All values below are estimates from a machine-learned model of what the named method would give, not calculations or measurements. Some random noise has been added.

The ML-HSE06 data give the pair binding energy for the Sn monovacancy immediately neighbouring Ta at a site normally held by Sn in rutile SnO2 (remark: all defects neutral) as 2.9 eV.
ML-HSE06 puts the stepwise interstitial binding energy for the Li interstitial attached to a dopant-vacancy complex of composition B2V in Ge (remark: all defects neutral) at 2.31 eV.
Q: What is the ML-HSE06 interstitial-to-cluster binding energy for one C atom in an interstitial position trapped by a dopant-vacancy complex of composition CV in germanium (remark: all defects neutral)? A: 4.0 eV.
[ML-r2SCAN] The dopant segregation energy for one Zr atom in an interstitial position placed at the ZrGe-on-Si(001) interface (remark: an idealized interface) is -3.4 eV.
Applied to substitutional Zn on the Ge site paired with one Sr atom in place of a host Si atom at nearest-neighbour distance in SiGe (F-43m) (remark: all defects neutral), ML-HSE06 gives the pair binding energy as 1.8 eV.
The ML-HSE06 functional places the pair stabilization energy (energy saved by combining two neutral defects into a neutral complex) for a defect pair in SiGe, ordered as zinc blende (the real alloy is random) with the Zn-on-Si substitution next to Pd substituting for Ge at 0.80 eV.
Our ML-r2SCAN+rVV10 estimate of the relaxed adhesion energy (work per area to split the interface, minimized over which surface keeps the impurity) for a layer of Al3Sc(111) on a substrate of TiSi(001) (FeB structure) with an amount of C equivalent to 0.95 ML sandwiched between them (remark: this method has passed no lab check, and failed one on pairs that react) is 2.1 J/m2.
In this work, the stepwise interstitial binding energy for the defect in silicon made by adding Hf at an interstitial site to the dopant-decorated vacancy ZnV (remark: all defects neutral) at the ML-HSE06 level is 3.0 eV.
